Estimates, from a fitted model

ML-estimated energy gap [electronvolts]:
rubidium terbium selenide Rb3Tb7Se12 is 2.0
Zn0.55S0.45Ga0.55P0.45 is 2.4
bismuth oxide Bi3O4 is 2.6
rubidium magnesium niobium arsenide Rb8MgNbAs5 is 1.1
lanthanum yttrium hydride La0.58Y0.42H3 is 2.2
neodymium iridium vanadium oxide Nd3Ir0.95V0.05O7 is 0.67
Sb1.25Bi0.75Te3 is 0.15
Ba4Ge3S9Br2 is 2.9
BaCrBiCl0.3F0.7 is 0.39
Sn2SbS1.73Se0.27I3 is 1.6
TbAgSe2 is 1.7
ZnO0.85S0.15 is 2.9
NiH0.75F1.25 is 3.0
Sr5Li13Fe2N9 is 1.2
P2_1/c PPb0.5Sr0.5Se3 is 2.1
YbCoS3 is 0.71